bilayer SnI4O12 | ML-r2SCAN+rVV10 (remark: this method failed a lab check) | work of separation 0.732 J/m²